# Surrogate-model predictions for known or invented materials

ML-r2SCAN+rVV10 run on VSe2/ML ZrS2 contact finished: work of adhesion W_adh for rigid separation = 0.26 J/m²
ML-r2SCAN+rVV10 with HSE06 band edges run on Sn(100)/ML MoSi2N4 contact (remark: this method failed a lab check) finished: Schottky barrier height for electrons = 0.44 eV
ML-DFT-r2SCAN run on amorphous SiO2/HfO2 with a mixed-oxide dipole layer (75% Al, 25% Lu) (remark: a learned potential made the glass; this method failed a lab check; the HfO2 is largely crystalline) finished: shift in threshold voltage = 0.025 V
ML-r2SCAN+rVV10 on a learned potential's paths run on rhombohedral GaSr2 in R-3m, migration of the strontium interstitial, path: the easiest finished: Em = 0.19 eV
ML-r2SCAN with HSE06's shift run on (ZrO2)0.817(Bi2O3)0.183 glass (remark: a learned potential made the glass; this method failed a lab check) finished: predicted Eg (Tauc) = 3.90 eV
ML-DFT-HSE06 run on rhombohedral AgHf2P3O12 in R-3 finished: predicted energy gap = 5.91 eV
ML-r2SCAN+U run on rhombohedral Co3Fe2Sr2BaO14 in R3 finished: B0 = 129 GPa
ML-r2SCAN+rVV10 run on Mo(110) on N-ended Ta2N(−12−11) (ε-Fe2N structure) (remark: this method failed a lab check) finished: interfacial cleavage energy = 4.25 J/m²
ML-r2SCAN+rVV10 with HSE06 band edges run on LaSe(100) (Fm-3m)/NdSF(001) (P4/nmm) (remark: this method failed a lab check; 4f levels left out) finished: Schottky barrier height for electrons = -0.40 eV
ML-DFT-r2SCAN run on Hf0.71Si0.29O0.8N0.8 glass (remark: a learned potential made the glass) finished: dielectric constant κ (static) = 18.8
an ML model of a dielectric-dependent hybrid+SOC run on La0.5Y0.5Sc0.75Lu0.25O3/LaGa0.5Al0.5O3 heterojunction grown on SrTiO3(001) (remark: this method failed a lab check) finished: CBO (LaAl0.5Ga0.5O3 − La0.5Y0.5Sc0.75Lu0.25O3) = -0.87 eV
ML-HSE06+SOC run on Zn0.375Hg0.625S/Ga0.25In0.75P heterojunction grown on GaAs(001) (remark: this method failed a lab check) finished: CBO (In0.75Ga0.25P − Hg0.625Zn0.375S) = 0.85 eV
ML-DFT-HSE06 run on orthorhombic Al2SeO6 in Pnnm finished: high-frequency dielectric constant ε∞ = 3.28
ML-r2SCAN+rVV10 run on monoclinic InNi3As3 in P2_1 finished: ΔEf = -0.25 eV atom⁻¹
ML-DFT-r2SCAN run on W3Te2Se2S2 in P3m1, (11-20) surface, from the bulk band edges finished: ionization energy = 4.82 eV
ML-r2SCAN+rVV10 run on tetragonal ZnLi2At4 in I-42m finished: effective mass of electrons = 0.261 m0
ML-r2SCAN with HSE06 band edges run on V5Si3 on InGaP2(001) (remark: this method failed a lab check) finished: Schottky barrier height for electrons = 0.79 eV
ML-DFT-r2SCAN run on tetragonal elemental tin in I4_1/amd, dilute limit of Au doping finished: heat of solution with respect to the pure elemental solute = 0.14 eV
ML-DFT-HSE06 run on Na2SO4 in P21/c finished: high-frequency dielectric constant ε∞ = 2.19
ML-r2SCAN+rVV10 run on monoclinic Zn3HgSe2S2(001) in C2 finished: surface energy per unit area = 0.58 J/m²
ML-r2SCAN+rVV10 run on (HfO2)0.474(SiO2)0.379(P2O5)0.053(BaO)0.095 glass (remark: a learned potential made the glass) finished: mass density ρm = 5.51 g/cc
ML-r2SCAN+rVV10 run on Ta2Se3(10-1) (P2_1/m)/HfC(100) (Fm-3m) (remark: this method failed a lab check) finished: work of separation (WoS) = 0.66 J/m²
ML-r2SCAN+rVV10 with HSE06 band edges run on Mo3B2(201) (P4/mbm)/SrZrO3(110) (Pm-3m) (remark: this method failed a lab check) finished: Schottky barrier height for electrons = 1.07 eV
ML-r2SCAN+rVV10 run on amorphous Si71Al11Mg11Ca7 oxynitride with 18% N (remark: a learned potential made the glass) finished: modulus of elasticity in tension = 101 GPa
ML-r2SCAN with HSE06 band edges run on CdHg3S4 in P42/nnm, interstitial Hg, in the growth that favours it most (remark: further charges may be stable) finished: defect formation enthalpy with the Fermi energy at midgap = 0.26 eV
ML-r2SCAN+rVV10 run on In(101)/delafossite-type PdCoO2(01−12) (remark: this method failed a lab check) finished: interfacial cleavage energy = 1.65 J/m²
ML-DFT-r2SCAN run on rhombohedral Ni9InTi2 in R3m, neutral vacant nickel site (Va_Ni), Ni-rich chemical potentials finished: formation energy = 1.20 eV
ML-DFT-r2SCAN run on hexagonal aluminium arsenide(10-10) in P6_3mc finished: ionization energy = 5.60 eV
ML-r2SCAN+rVV10 run on (TeO2)0.89(CaO)0.11 glass (remark: a learned potential made the glass) finished: modulus of elasticity in tension = 44.4 GPa
ML-DFT-r2SCAN run on monoclinic GdLiNa3Si2N13 in Cm finished: high-frequency dielectric constant ε∞ = 3.52
ML-DFT-r2SCAN run on SiO2 covered by Al3Ta (remark: a learned potential made the glass; this method failed a lab check) finished: effective work function = 3.98 eV
ML-r2SCAN+rVV10 run on orthorhombic Ir2Gd3Te in Pmn2_1 finished: ΔEf = -1.01 eV atom⁻¹